Neural-network predictions for real and hypothetical materials:

At the ML-r2SCAN+rVV10 with HSE06 band edges level, Fm-3m Xe(111) on P-3m1 Ge2Sb2Te5(0001) shows a valence band step from Ge₂Sb₂Te₅ to Xe of -3.52 eV. At the ML-r2SCAN+rVV10 level, Pa3̄ PdAs₂ (100) covered by C2/m Al₂O₃ (100) (remark: this method failed a lab check) shows a work of interfacial separation of 0.39 J/m^2. According to ML-r2SCAN, amorphous Ni60Ge28P12 (remark: a learned potential made the glass; the modulus is about 15% above a fully relaxed glass's) has a Young's modulus of elasticity of 105 GPa. According to ML-r2SCAN+rVV10, I4/mmm La₂BiO₂ (101) covered by P6₃/mmc Ru (0001) (remark: this method failed a lab check) has a work of interfacial separation of 1.83 J/m^2. At the ML-r2SCAN with HSE06 band edges level, a bismuth-on-calcium antisite defect in monoclinic CaBi₂B₄O₁₀ (P2₁/c) (in the growth that favours it most) (remark: further charges may be stable) shows a midgap formation energy of 0.09 eV. At the ML-r2SCAN level, non-crystalline Ta₀.₇₄Bi₀.₂₆O₁.₃₆N₀.₅₈ (remark: a learned potential made the glass) shows a dielectric constant κ (static) of 26.1. At the ML-r2SCAN level, Al3Ta on amorphous HfO2 with 4.5 O/nm² between them (remark: a learned potential made the glass) shows an unrelaxed W_sep of 2.82 J/m^2. According to ML-r2SCAN, a neutral boron vacancy in orthorhombic BeAl₂B₂ (Cmmm) (B-rich) has a ΔEf of 1.17 eV. At the ML-r2SCAN+rVV10 level, P6₃mc ZnO (101̄0) covered by P6₃/mmc Tl (0001) (remark: this method failed a lab check) shows a work of interfacial separation of 0.89 J/m^2. At the ML-r2SCAN level, the (001) surface of Fe8CuAg8Pd (I4/mmm) shows a work function of 4.12 eV. At the ML-HSE06 level, monoclinic PdCuSe (P2₁/c) shows an estimated energy gap of 0.00 eV. At the ML-r2SCAN level, non-crystalline ZnO-In₂O₃-SnO₂ (molar ratio 84.3:8.1:7.6) (remark: a learned potential made the glass) shows a dielectric constant κ (static) of 13.5. At the ML-r2SCAN+rVV10 and HSE06 level, trigonal TiCl₂ (P3̄m1) shows a static dielectric constant of 4.91. At the ML-HSE06 level, monoclinic Ba₃NaSnPAt (Pc) shows an electronic contribution to the dielectric constant of 8.1. According to ML-r2SCAN, crystalline Mo3Ti on amorphous HfO2 with 4.5 O/nm² between them (remark: a learned potential made the glass) has an unrelaxed W_sep of 3.05 J/m^2. According to ML-r2SCAN, the LaZn₅/Si (110) interface has an interface energy E_int of 0.72 J/m^2.